compound, theory, remark, predicted band gap energy by the Tauc method [eV]
"Ge-As glass (9 at.% As, balance Ge)", ML-r²SCAN with HSE06's shift, a learned potential made the glass; this method failed a lab check, 0.47
strontia glass, ML-r²SCAN with HSE06's shift, a learned potential made the glass; this method failed a lab check, 3.63
amorphous Ta31Ge21S48, ML-r²SCAN with HSE06's shift, a learned potential made the glass; this method failed a lab check, 2.03
"AlSiBON glass (18.3 at.% Al, 17.5 at.% Si, 2.3 at.% B, 53.8 at.% O and 8 at.% N)", ML-r²SCAN with HSE06's shift, a learned potential made the glass; this method failed a lab check, 5.87
amorphous Hf87Ti9Si4 oxynitride with 77% N, ML-r²SCAN with HSE06's shift, a learned potential made the glass; this method failed a lab check, 2.85
aluminum niobium silicon oxide glass (Al₀.₇₅Nb₀.₁₆Si₀.₀₉O₁.₇₀₅), ML-r²SCAN with HSE06's shift, a learned potential made the glass; this method failed a lab check, 4.50
titanium zinc barium tantalum oxide glass (Ti₀.₅₁Zn₀.₃Ba₀.₁₁Ta₀.₀₈O₁.₆₃), ML-r²SCAN with HSE06's shift, a learned potential made the glass; this method failed a lab check, 4.23
amorphous Co74Ti19Si7 oxide, ML-r²SCAN with HSE06's shift, a learned potential made the glass; this method failed a lab check, 3.87